| Crystal | Method | Remark | Result |
|---|---|---|---|
| amorphous 31.6Y$_{2}$O$_{3}$·46.1SrO·22.4SiO$_{2}$ | ML-HSE | a learned potential made the glass | predicted gap with tail states 4.78 eV |
| a-Ge$_{13}$Si$_{4}$As$_{44}$Te$_{39}$ | ML-r2SCAN+D3 | a learned potential made the glass | predicted E$_{gap}$ (excl. tail states) 1.11 eV |
| a-Ge$_{54}$Te$_{46}$ | ML-r2SCAN+D3 | a learned potential made the glass | predicted E$_{gap}$ (excl. tail states) 0.99 eV |
| a-Sb$_{32}$Te$_{18}$S$_{50}$ | ML-HSE | a learned potential made the glass | predicted E$_{gap}$ (excl. tail states) 1.58 eV |
| amorphous La43Si30Ta27 oxynitride with 23% N | ML-r²SCAN | a learned potential made the glass | predicted gap with tail states 3.14 eV |
| amorphous Si58Y23Mg19 oxide | ML-HSE | a learned potential made the glass | predicted gap with tail states 5.70 eV |
| a-Si$_{13}$Sb$_{8}$Te$_{10}$S$_{69}$ | ML-HSE | a learned potential made the glass | predicted E$_{gap}$ (excl. tail states) 2.31 eV |
| amorphous Y52Al26V13Si9 oxide | ML-HSE | a learned potential made the glass | predicted gap with tail states 4.52 eV |
| amorphous 49.3Al$_{2}$O$_{3}$·31.3MgO·19.4GeO$_{2}$ | ML-HSE | a learned potential made the glass | predicted gap with tail states 4.85 eV |
| amorphous Ge27Si17Se56 | ML-HSE | a learned potential made the glass | predicted E$_{gap}$ (excl. tail states) 2.23 eV |
| amorphous 92.1SiO$_{2}$·4.7Al$_{2}$O$_{3}$·3.1TiO$_{2}$ | ML-r²SCAN | a learned potential made the glass | predicted gap with tail states 3.92 eV |
| a-Ge$_{17}$Si$_{15}$As$_{40}$Te$_{23}$Se$_{5}$ | ML-HSE | a learned potential made the glass | predicted E$_{gap}$ (excl. tail states) 1.56 eV |
| a-Si$_{28}$As$_{26}$Te$_{46}$ | ML-r2SCAN+D3 | a learned potential made the glass | predicted E$_{gap}$ (excl. tail states) 1.28 eV |
| amorphous Si30.6Al5.4Sc2.7O36.7N24.5 | ML-r²SCAN | a learned potential made the glass | predicted gap with tail states 3.12 eV |
| a-Si$_{0.63}$Sc$_{0.19}$La$_{0.18}$O$_{1.004}$N$_{0.541}$ | ML-HSE | a learned potential made the glass | predicted gap with tail states 4.31 eV |
| a-Ti$_{0.66}$Si$_{0.34}$O$_{1.128}$N$_{0.581}$ | ML-r²SCAN | a learned potential made the glass | predicted gap with tail states 1.95 eV |
| a-Ge$_{33}$As$_{30}$Sb$_{19}$Te$_{18}$ | ML-r2SCAN+D3 | a learned potential made the glass | predicted E$_{gap}$ (excl. tail states) 1.05 eV |
| amorphous Sr52Si34Al14 oxide | ML-HSE | a learned potential made the glass | predicted gap with tail states 5.11 eV |
| amorphous Si39Sr36Al25 oxide | ML-r²SCAN | a learned potential made the glass | predicted gap with tail states 4.24 eV |
| amorphous Ta39Sr31Si30 oxide | ML-r²SCAN | a learned potential made the glass | predicted gap with tail states 4.00 eV |
| amorphous 97.4GeO$_{2}$·2.6La$_{2}$O$_{3}$ | ML-HSE | a learned potential made the glass | predicted gap with tail states 4.78 eV |
| amorphous Ga15Ge10Si19Se56 | ML-r2SCAN+D3 | a learned potential made the glass | predicted E$_{gap}$ (excl. tail states) 1.90 eV |
| a-As$_{14}$Sb$_{7}$Te$_{45}$Se$_{34}$ | ML-HSE | a learned potential made the glass | predicted E$_{gap}$ (excl. tail states) 1.42 eV |
| amorphous As99Al1 oxynitride with 12% N | ML-r²SCAN | a learned potential made the glass | predicted gap with tail states 2.75 eV |
| amorphous 43.2La$_{2}$O$_{3}$·36.9Al$_{2}$O$_{3}$·19.8SiO$_{2}$ | ML-HSE | a learned potential made the glass | predicted gap with tail states 5.28 eV |
| amorphous As23Ga15Se62 | ML-r2SCAN+D3 | a learned potential made the glass | predicted E$_{gap}$ (excl. tail states) 1.58 eV |
| a-Si$_{0.75}$Ta$_{0.25}$O$_{1.821}$N$_{0.202}$ | ML-HSE | a learned potential made the glass | predicted gap with tail states 3.99 eV |
| a-Ga$_{54}$Si$_{46}$ | ML-r2SCAN+D3 | a learned potential made the glass | predicted E$_{gap}$ (excl. tail states) 1.79 eV |
| amorphous Si48Mg36Sc16 oxide | ML-r²SCAN | a learned potential made the glass | predicted gap with tail states 4.34 eV |
| amorphous Si70Ta24Ti6 oxide | ML-r²SCAN | a learned potential made the glass | predicted gap with tail states 3.93 eV |
| a-Al$_{0.53}$Si$_{0.47}$O$_{1.136}$N$_{0.399}$ | ML-HSE | a learned potential made the glass | predicted gap with tail states 4.48 eV |
| amorphous 69TiO$_{2}$·14.9Sc$_{2}$O$_{3}$·16.1SiO$_{2}$ | ML-r²SCAN | a learned potential made the glass | predicted gap with tail states 2.99 eV |